A fitted model's guesses for real and hypothetical materials:

Formula & Functional & Remark & p-type Schottky barrier [eV] \\
\hline
Ru2B3/ZnO(10-10) interface & ML-r²SCAN with HSE06 band edges & this method failed a lab check & 2.57 \\
LaIr2/β-Ga2O3(001) interface & ML-r²SCAN with HSE06 band edges & this method failed a lab check & 4.06 \\
ZrPt3/6H-SiC(000-1) interface & ML-r²SCAN with HSE06 band edges & this method failed a lab check & 2.05 \\
CoPt3/N-terminated diamond(110) interface & ML-r²SCAN with HSE06 band edges & this method failed a lab check & 2.87 \\
Ti3Cu4 on BP(001) & ML-r²SCAN with HSE06 band edges & this method failed a lab check & 1.05 \\
Zr3Cu4Si2/α-Ga2O3(0001) interface & ML-r²SCAN with HSE06 band edges & this method failed a lab check & 4.62 \\
Hf2Ga3 on H-terminated diamond(001) & ML-r²SCAN with HSE06 band edges & this method failed a lab check & 0.51 \\
Ta2Si on GaAs(001) & ML-r²SCAN with HSE06 band edges & this method failed a lab check & 0.63 \\
YIn/Ge(111) interface & ML-r²SCAN with HSE06 band edges & this method failed a lab check & 0.21 \\
Pd2Si/AlAs(001) interface & ML-r²SCAN with HSE06 band edges & this method failed a lab check & 1.01 \\
CrPt3 on c-BN(001) & ML-r²SCAN with HSE06 band edges & this method failed a lab check & 2.37 \\
FeSn on Si(001) & ML-r²SCAN with HSE06 band edges & this method failed a lab check & 0.64 \\
Nb3Au2/SiGe(110) interface & ML-r²SCAN with HSE06 band edges & this method failed a lab check & 0.39 \\
ZrRh3 on Si(110) & ML-r²SCAN with HSE06 band edges & this method failed a lab check & 0.54 \\
TaCr2/Ga2AsP(001) interface & ML-r²SCAN with HSE06 band edges & this method failed a lab check & 0.80 \\
ZrGa2/BeTe(001) interface & ML-r²SCAN with HSE06 band edges & this method failed a lab check & 0.73 \\
ZrNi2Ga on Si(001), with segregated Hf & ML-r²SCAN with HSE06 band edges & this method failed a lab check & 0.83 \\
VPt2/ZnO(000-1) interface & ML-r²SCAN with HSE06 band edges & this method failed a lab check & 2.30 \\
YZn12 on c-BN(110) & ML-r²SCAN with HSE06 band edges & this method failed a lab check & 3.42 \\
Os on 4H-SiC(0001) & ML-r²SCAN with HSE06 band edges & this method failed a lab check & 1.32 \\
PdBi2 on InAlP2(110) & ML-r²SCAN with HSE06 band edges & this method failed a lab check & 0.98 \\
Au5Sn/AlP(110) interface & ML-r²SCAN with HSE06 band edges & this method failed a lab check & 1.24 \\
HfIr3/β-Ga2O3(001) interface & ML-r²SCAN with HSE06 band edges & this method failed a lab check & 3.81 \\
Hf2Ga3/ZnO(000-1) interface & ML-r²SCAN with HSE06 band edges & this method failed a lab check & 2.48 \\
Zr/AlGaN2(0001) interface & ML-r²SCAN with HSE06 band edges & this method failed a lab check & 2.77 \\
Fe2B on ZnO(000-1) & ML-r²SCAN with HSE06 band edges & this method failed a lab check & 2.59 \\
LaTe/4H-SiC(0001) interface & ML-r²SCAN with HSE06 band edges & this method failed a lab check & 2.17 \\
TiB/ZnS(001) interface & ML-r²SCAN with HSE06 band edges & this method failed a lab check & 2.32 \\
Nb3Ge/6H-SiC(000-1) interface & ML-r²SCAN with HSE06 band edges & this method failed a lab check & 1.77 \\
Hf2Au/AlGaN2(000-1) interface & ML-r²SCAN with HSE06 band edges & this method failed a lab check & 3.01 \\
MgIn on BP(110) & ML-r²SCAN with HSE06 band edges & this method failed a lab check & 0.58 \\
PtIn2/Si(111) interface, with Be segregation & ML-r²SCAN with HSE06 band edges & this method failed a lab check & 0.35 \\